formula  space group  theory  result
Ag2InYTe4 (100)  Pc  ML-r2SCAN  surface energy σ 0.25 J m-2
K2HgZn2Br6 (001)  P-1  ML-r2SCAN+rVV10  surface energy σ 0.15 J m-2
Hf5WC6  C2/m  ML-r2SCAN  modulus of elasticity in shear 212 GPa
LaScO2S  P4mm  ML-r2SCAN  electron effective mass m* 0.99 mₑ